These calculated values have been blurred a little, so none is exact.

Approximate DFT (r2SCAN) predicts the upper bound on the 3D migration barrier for diffusion of interstitial Ru in garnet Y3Al5O12 (singly positive, unpaired electrons: 1) to be 0.85 eV.
The approximate DFT (r2SCAN) number for the upper bound on the 3D migration barrier of Ta-vacancy-assisted migration of Ta-site Mg in WC-type TaN is 4.57 eV.
Approximate DFT (r2SCAN) upper limit of the migration energy within the (0 0 1) plane for diffusion of interstitial Pt in ordered crystalline InGaZnO4 (doubly positive): 3.0 eV.
The upper bound on the 3D migration barrier for diffusion of interstitial Ag in rutile TiO2 (singly positive), according to approximate DFT (r2SCAN), is about 0.76 eV.
For diffusion of interstitial Zn in wurtzite BeO (net charge 0), the approximate DFT (r2SCAN) upper bound on the 3D migration barrier is 1.66 eV.
Checked the approximate DFT (r2SCAN) upper bound on the 3D migration barrier for Ge-vacancy-assisted migration of Ge-site Zr in rutile GeO2 (net charge -4) and got 2.78 eV.
